{"formula": "zinc-blende aluminum nitride", "case": "substitutional Mg impurity at the Al site", "xc": "an ML model of the study of a defect (r2SCAN, against HSE06's band edges)", "remark": "further charges may be stable", "ΔH_f of the defect at E_F = E_VBM + E_g/2 in its most favorable growth limit [eV]": 1.3}
{"formula": "CsBSe3", "sg": "P2_1/c, no. 14", "case": "substitutional F impurity at the Se site, optimal growth conditions for forming the defect", "xc": "ML-r2SCAN+rVV10 with HSE06 band edges", "remark": "further charges may be stable", "energy of defect formation with the Fermi level at the gap centre [eV]": 1.1}
{"formula": "melt-quenched amorphous Nb2O5-TiO2 (molar ratio 73.9:26.1)", "xc": "ML-r2SCAN", "remark": "a learned potential made the glass", "static dielectric constant ε_0": 25}
{"formula": "Cs2CrVBr6", "sg": "C2/m, no. 12", "xc": "ML-r2SCAN+U+rVV10", "m_e* [m_0]": 4}